Estimated by a model fitted to DFT

[ML-predicted r2SCAN+rVV10] P-3m1 CaI2(0001) on P-62m SrP(10-10): work of interfacial separation = 0.3 J/m²